Surrogate-model predictions

crystal & space group & case & method & remark & result \\
\hline
Hf0.5Zr0.5O2 in hafnia's polar orthorhombic form, with Hf and Zr in alternate (001) planes & - & P on Zr's site next to Si on Hf's site & ML-predicted HSE06 & - & defect-pair binding energy for P_Zr(-1) + Si_Hf(0) → P_Zr–Si_Hf(-1) 0.81 eV \\
monoclinic ZrO2 & - & nearest-neighbour pair of Cr at an interstitial site and one P atom in place of a host Zr atom & surrogate HSE06 & - & energy gain upon P_Zr(-1) + Cr_i(-1) → P_Zr–Cr_i(-2) 1.85 eV \\
silicon & - & single Cu interstitial in the first coordination shell of the Se-on-Si substitution & estimated HSE06 & shallow levels aren't counted & transition level above valence band (+1/0) 0.89 eV \\
2H-WSe2 & - & one C atom in place of a host W atom next to the Si_Se substitutional defect & ML-estimated HSE06 & - & fixed-charge binding energy (q = -1) 0.98 eV \\
orthorhombic Si2N2O & - & substitutional selenium on the oxygen sublattice beside fluorine replacing an oxygen atom & ML-predicted HSE06 & - & binding energy (positive if they attract) (F_O(+1) + Se_O(+1) → F_O–Se_O(+2)) -0.28 eV \\
wurtzite AlN & P63mc & Nb_Al-Sn_Al pair & estimated HSE06 & - & binding energy (positive if they attract) (between neutral defects) 0.96 eV \\
HfO2 & P21/c & C interstitial, q = +2, monoclinic & ML-estimated r2SCAN & - & long-range migration barrier 1.35 eV \\
fluorite CaF2 & - & Zr on interstitial sites in charge state +4 & estimated r2SCAN & - & long-range migration barrier 2.92 eV \\
hexagonal BN & - & F on the N sublattice immediately neighbouring a single N vacancy & ML-HSE06 & shallow levels aren't counted & thermodynamic charge transition level (+1/0) from the valence band 3.39 eV \\
wurtzite ZnO & P63mc & complex of a S atom occupying an O site and Y at a Zn site & ML-predicted HSE06 & - & binding energy (positive if they attract) (S_O(0) + Y_Zn(+1) → S_O–Y_Zn(+1)) -0.18 eV \\
β-Ga2O3 & - & K_Ga-Ti_Ga pair & ML-predicted HSE06 & shallow levels aren't counted & E(0/-1) − E_VBM 1.21 eV \\
zinc-blende GaAs & F-43m & W on Ga's site next to a vacancy of As & ML-predicted HSE06 & shallow levels aren't counted & ε(+2/+1) above the valence band maximum 0.51 eV \\
HfSiO4 & I41/amd & Sr on Si's site next to interstitial Fe & surrogate HSE06 & - & binding energy of the neutral pair 5.38 eV \\
α-Al2O3 & - & interstitial K adjacent to La at a site normally held by Al & ML-predicted HSE06 & - & binding energy (Fermi level at mid-gap) 0.25 eV \\
bixbyite In2O3 & - & Ca-on-In substitution adjacent to the Sn-on-In substitution & ML-HSE06 & shallow levels aren't counted & transition level above valence band (+1/0) 0.36 eV \\
3C-SiC & - & P on the Si site next to interstitial Cu & ML-HSE06 & - & binding energy (positive if they attract) (P_Si(+1) + Cu_i(+1) → P_Si–Cu_i(+2)) -0.43 eV \\